Surrogate-model predictions

Formula  System  Theory  Result
α-quartz SiO2  K on the Si site next to Sb at a Si site  ML-HSE06  binding energy (positive if they attract) (K_Si(-1) + Sb_Si(+1) → K_Si–Sb_Si(0)) 1.9 eV
Hf0.5Zr0.5O2 in hafnia's polar orthorhombic form, with Hf and Zr in alternate (001) planes  Re on Hf's site next to interstitial Na  ML-estimated HSE06  pair binding energy (Re_Hf(-2) + Na_i(+1) → Re_Hf–Na_i(-1)) 0.76 eV